Output of a DFT surrogate for materials that may not exist:

Compound & Symmetry & Functional & Maximum ρλ over the transport axes [×10⁻¹⁶ Ω m²] \\
\hline
Mg3AlCu2Ir2 & P-6m2 & ML-r2SCAN meta-GGA & 16 \\
Co3RuHg4 & P4/mmm & ML-r2SCAN meta-GGA & 32 \\